Estimates, from a fitted model

For each compound: ML-estimated refractive index; ML-estimated linear thermal expansivity [10⁻⁶ K⁻¹]; ML-estimated band gap [eV]
Be1 Fe1 H1 O5 Re1: 2.05 7.3 1.42
Cd2 F7 K1 Sr1 [Fd-3m]: 1.46 17.1 6.71
H2 S2 Zn1: 1.90 12.8 4.33
Li2 O16 Se3 W2: 1.87 18.7 3.84
Li2WSe6H4: 2.26 24.1 2.13
Ag1 Ca1 F7 Sn1: 1.46 19.2 4.84
Ir₀.₃₆Cr₀.₆₄O₂: 2.08 6.2 0.48
F4 Se1: 1.49 35.9 5.94